# Properties predicted by machine learning for known or invented materials (not simulated directly)

ML-r2SCAN+U gives orthorhombic Ni2HfO5 [Pbam] (300 K) an isotopically pure lattice thermal conductivity of 8.1 W/(m K).